Estimated by a model fitted to DFT

crystal, symmetry, case, theory, remark, result
HfZrO4, #7, "nearest-neighbor S_{O}–K_{i} pair, compositionally ordered alloy", estimated DFT-HSE06, shallow levels aren't counted, transition level (3+/+) below E_c 3.61 eV
alpha-quartz GeO2, -, nearest-neighbor S_{O}–F_{i} pair, surrogate DFT-HSE06, -, pairing energy (> 0 is attractive) for S_{O}^{0} + F_{i}^{-} ⇌ (S_{O}-F_{i})^{-} 0.46 eV
c-boron nitride, -, complex of B-site Zn and a Na interstitial defect, ML-estimated DFT-HSE06, shallow levels aren't counted, donor ionization energy (+/0) 5.5 eV
ferroelectric orthorhombic HfO2, -, nearest-neighbor Ag_{Hf}–C_{O} pair, ML-predicted DFT-HSE06, shallow levels aren't counted, transition level (5+/3+) below E_c 4.99 eV
3C-SiC, #216, nearest-neighbor Nb_{C}–Ti_{Si} pair, ML-predicted DFT-HSE06, shallow levels aren't counted, double donor level (2+/+) above E_v 0.41 eV
wurtzite AlN, -, nearest-neighbor Fe_{Al}–Hf_{Al} pair, ML-predicted DFT-HSE06, shallow levels aren't counted, double acceptor level (-/2-) above E_v 5.57 eV
theta-Al2O3, -, nearest-neighbor Si_{O}–Be_{i} pair, ML-estimated DFT-HSE06, shallow levels aren't counted, double donor level (2+/+) above E_v 2.54 eV
rutile SnO2, -, nearest-neighbor B_{Sn}–La_{Sn} pair, estimated DFT-HSE06, -, pairing energy (> 0 is attractive) for B_{Sn}^{0} + La_{Sn}^{-} ⇌ (B_{Sn}-La_{Sn})^{-} 1.18 eV
Si2N2O, Cmc21, Ge on Si's site next to Zn on Si's site, ML-estimated DFT-HSE06, shallow levels aren't counted, transition level (2-/4-) above E_v 6.15 eV
wurtzite GaN, #186, nearest-neighbor Hf_{Ga}–Nb_{Ga} pair, ML-predicted DFT-HSE06, -, pairing energy (> 0 is attractive) for Hf_{Ga}^{+} + Nb_{Ga}^{0} + e⁻ ⇌ (Hf_{Ga}-Nb_{Ga})^{0} 0.34 eV
c-Si, -, nearest-neighbor P_{Si}–Pd_{Si} pair, ML-DFT-HSE06, -, pairing energy (> 0 is attractive) for neutral pair from neutral constituents 1.14 eV
monoclinic ZrO2, P21/c, Ca on Zr's site next to In on Zr's site, ML-DFT-HSE06, -, pairing energy (> 0 is attractive) for Ca_{Zr}^{2-} + In_{Zr}^{-} ⇌ (Ca_{Zr}-In_{Zr})^{3-} -0.27 eV
diamond (C), -, nearest-neighbor Mg_{C}–Li_{i} pair, ML-predicted DFT-HSE06, -, pairing energy (> 0 is attractive) for Mg_{C}^{0} + Li_{i}^{+} ⇌ (Mg_{C}-Li_{i})^{+} 2.72 eV
zinc-blende InP, F-43m, F on P's site next to N on P's site, ML-DFT-HSE06, shallow levels aren't counted, donor level (+/0) above E_v 0.94 eV
InGaZnO4, #10, "nearest-neighbor Ag_{Zn}–N_{i} pair, compositionally ordered alloy", estimated DFT-HSE06, -, pairing energy (> 0 is attractive) for Ag_{Zn}^{-} + N_{i}^{+} ⇌ (Ag_{Zn}-N_{i})^{0} 0.79 eV
CaF2, #225, "interstitial gold (Au_{i}) diffusion, fluorite-type, q=+3", estimated DFT-r2SCAN, -, migration barrier 2.31 eV
2H-MoS2, P63/mmc, Ag on Mo's site next to Lu on Mo's site, surrogate DFT-HSE06, shallow levels aren't counted, double acceptor level (-/2-) below E_c 0.68 eV
TiO2, #136, "migration of the Y_{Ti}–Vac_{Ti} pair, rutile, q=-5", estimated DFT-r2SCAN, -, migration barrier 2.01 eV
GaAs, #216, "migration of the F_{As}–Vac_{As} pair, zinc-blende, q=+3", surrogate DFT-r2SCAN, -, migration barrier 2.38 eV
quartz (SiO2), #154, nearest-neighbor As_{Si}–Br_{O} pair, surrogate DFT-HSE06, -, pairing energy (> 0 is attractive) for As_{Si}^{-} + Br_{O}^{+} ⇌ (As_{Si}-Br_{O})^{0} 2.91 eV
β-Si3N4, P63/m, K on Si's site next to P on Si's site, estimated DFT-HSE06, -, pairing energy (> 0 is attractive) for K_{Si}^{-} + P_{Si}^{+} ⇌ (K_{Si}-P_{Si})^{0} 1.55 eV
diamond-cubic Ge, Fd-3m, S on Ge's site next to interstitial O, estimated DFT-HSE06, -, pairing energy (> 0 is attractive) for neutral pair from neutral constituents 0.62 eV
A-type La2O3, -, nearest-neighbor W_{La}–Zn_{La} pair, surrogate DFT-HSE06, -, pairing energy (> 0 is attractive) for W_{La}^{3+} + Zn_{La}^{0} ⇌ (W_{La}-Zn_{La})^{3+} 0.6 eV
wurtzite ZnO, P63mc, I on O's site next to Ta on Zn's site, ML-DFT-HSE06, -, pairing energy (> 0 is attractive) for I_{O}^{+} + Ta_{Zn}^{2+} ⇌ (I_{O}-Ta_{Zn})^{3+} -1.02 eV